# Surrogate-model predictions (not calculations)

orthorhombic SrCrO4 (Cmcm, #63) | ML-r2SCAN meta-GGA | optical dielectric constant: 3.2
rhombohedral Ca3MgTe4 (R-3m, #166) | ML-r2SCAN meta-GGA | optical dielectric constant calculated with r2SCAN: 6.3
CH5FO4PSc (P212121) | ML-HSE06 hybrid DFT | optical dielectric constant: 2.5
tetragonal NiZnO2 (I4_1/amd, #141) | ML-r2SCAN meta-GGA | optical dielectric constant calculated with r2SCAN: 5.3
Ba3HgTi4O12 (P42212) | ML-r2SCANh | optical dielectric constant: 5.6
monoclinic AmI2 (P2_1/c, #14) | ML-HSE06 hybrid DFT | optical dielectric constant: 4.7
orthorhombic ordered Cs0.5K0.5CuTe0.5S0.5 (Pmmn, #59) | ML-r2SCAN meta-GGA | optical dielectric constant calculated with r2SCAN: 4.5
triclinic K12BaY13SbS25 (P1, #1) | ML-r2SCAN meta-GGA | optical dielectric constant calculated with r2SCAN: 4.9
orthorhombic Ga2TiO5 (Cmc2_1, #36) | ML-HSE06 hybrid DFT | optical dielectric constant: 4.0
orthorhombic Pb2SnSe3F2 (Pnma, #62) | ML-r2SCAN meta-GGA | optical dielectric constant: 7.3
KLaTe2 (R-3m) | ML-HSE06 hybrid DFT | optical dielectric constant: 5.6
trigonal MoB3As5 (P3m1, #156) | ML-HSEsol | optical dielectric constant: 13
monoclinic Cs3SbI (C2/m, #12) | ML-r2SCAN meta-GGA | optical dielectric constant calculated with r2SCAN: 4.8
orthorhombic BaCuInS3 (Pna2_1, #33) | ML-r2SCAN meta-GGA | optical dielectric constant calculated with r2SCAN: 6.3
orthorhombic Mg2CdO3 (Immm, #71) | ML-r2SCAN0 | optical dielectric constant: 3.4
trigonal ordered Sr0.75Ca0.25Cl2 (P-3m1, #164) | ML-r2SCAN and r2SCAN+rVV10 | optical dielectric constant: 2.7
Sr2Mn2O4Mo (Pnma) | ML-HSE06 hybrid DFT | optical dielectric constant: 5.8
ZnWF6 (R-3) | ML-HSE06 hybrid DFT | optical dielectric constant: 2.4
orthorhombic CsGdZnTe3 (Cmcm, #63) | ML-HSE06 hybrid DFT | optical dielectric constant: 5.9
SrAl2SiS6 (C2/c) | ML-r2SCAN meta-GGA | optical dielectric constant calculated with r2SCAN: 4.2
orthorhombic FrZnNiF6 (Imma, #74) | ML-HSE06 hybrid DFT | optical dielectric constant: 2.7
monoclinic C8H6N2O3 (P2_1/c, #14) | ML-r2SCAN meta-GGA | optical dielectric constant calculated with r2SCAN: 3.2
RuAgB2O5 (C2/c) | ML-r2SCANh | optical dielectric constant: 4.6
monoclinic Ba2Mg2SeSF2 (C2, #5) | ML-r2SCAN meta-GGA | optical dielectric constant: 4.9